Surrogate-model predictions

ML-estimated r²SCAN+rVV10 gives the TaB(001)/PaN(100) interface a work of separation per unit area of 2.82 J/m^2.
ML-estimated r²SCAN+rVV10 predicts that the BaPd(010)/YNiSb(110) interface (remark: this method failed a lab check: work of separation) has a work of separation per unit area of 1.32 J/m^2.
ML-estimated r²SCAN+rVV10 gives the CdCN2(01-12)/Zn3Mo2O9(001) interface a work of separation per unit area of 0.76 J/m^2.
ML-estimated r²SCAN+rVV10 predicts that the ScN(100)/LiCl(100) interface has a work of separation per unit area of 0.39 J/m^2.